Machine-learning estimates, not calculations

Q: What does surrogate HSE06 give for Ga at a site normally held by C next to an interstitial Fe atom in 4H-SiC (P63mc) (remark: shallow levels aren't counted)?
A: The (+1/0) level measured from the valence band maximum is 1.29 eV.

Q: What does ML-estimated HSE06 give for substitutional B on the Hf site with Lu substituting for Hf as its nearest neighbour in polar orthorhombic HfO2 (remark: shallow levels aren't counted)?
A: The energy of the -3/-4 transition above the valence band top is 5.65 eV.